Estimated by a model fitted to DFT

| Compound | Symmetry | System | Theory | Remark | Result |
|---|---|---|---|---|---|
| ferroelectric orthorhombic hafnia | - | Y_{Hf}–Te_{O} complex | surrogate HSE | shallow levels aren't counted | transition level above valence band (+5/+3) 0.97 eV |
| alpha-aluminum oxide | R-3c, #167 | Mn_{i}–H_{i} complex | ML-predicted HSE | shallow levels aren't counted | transition level above valence band (+1/0) 4.75 eV |
| gallium nitride | - | Ti_{Ga}–Sn_{Ga} complex | ML-predicted HSE | shallow levels aren't counted | transition level above valence band (+2/+1) 2.39 eV |
| zirconium silicate | I4_1/amd, #141 | Va_{Zr}–Li_{Si} complex | estimated HSE | shallow levels aren't counted | transition level above valence band (-1/-2) 2.04 eV |
| aluminum nitride | - | Te_{N}–Ga_{Al} complex | ML-HSE | shallow levels aren't counted | transition level above valence band (0/-1) 5.33 eV |
| BN | F-43m | Ga on B's site next to W on B's site | ML-predicted HSE | shallow levels aren't counted | transition level above valence band (0/-1) 4.82 eV |
| rutile TiO2 | P42/mnm | interstitial Be next to interstitial N | ML-predicted HSE | shallow levels aren't counted | transition level above valence band (+5/+4) 0.77 eV |
| β-gallium(III) oxide | - | Va_{O}–K_{Ga} complex | ML-HSE | shallow levels aren't counted | transition level above valence band (+2/+1) 0.81 eV |
| 2H-tungsten diselenide | - | Zr_{W}–Li_{W} complex | ML-predicted HSE | shallow levels aren't counted | transition level above valence band (-1/-2) 0.84 eV |
| gallium arsenide | - | W_{Ga}–Mg_{Ga} complex | surrogate HSE | shallow levels aren't counted | transition level above valence band (+1/0) 0.66 eV |
| magnesium oxide | - | Va_{O}–Cu_{Mg} complex | ML-estimated HSE | shallow levels aren't counted | transition level above valence band (+2/+1) 2.16 eV |
| hafnon (hafnium silicate) | - | Va_{O}–Mn_{Hf} complex | surrogate HSE | shallow levels aren't counted | transition level above valence band (0/-1) 4.06 eV |
| monoclinic ZrO2 | P21/c | Ba on Zr's site next to interstitial Li | surrogate HSE | shallow levels aren't counted | transition level above valence band (+1/-1) 1.46 eV |
| 4H-silicon carbide | P6_3mc, #186 | F_{i}–Sn_{Si} complex | estimated HSE | shallow levels aren't counted | transition level above valence band (+1/-1) 0.84 eV |
| rutile GeO2 | P42/mnm | Cl on O's site next to F on O's site | estimated HSE | shallow levels aren't counted | transition level above valence band (+2/0) 3.65 eV |
| cubic boron arsenide | - | Va_{As}–S_{As} complex | ML-predicted HSE | shallow levels aren't counted | transition level above valence band (+2/+1) 0.17 eV |